{"formula": "Ca9Ga5Sn2As2", "sg": "Amm2, No. 38", "case": "As diffusion via vacancies, ion charge: 2, path: the easiest", "xc": "ML-HSE06 on a learned potential's paths", "diffusion barrier [eV]": 1.72}
{"formula": "Ca3PuTe4", "sg": "P4/mmm", "case": "Pu migration by the interstitial mechanism, path: the easiest", "xc": "ML-r²SCAN+rVV10 on a learned potential's paths", "diffusion barrier [eV]": 1.12}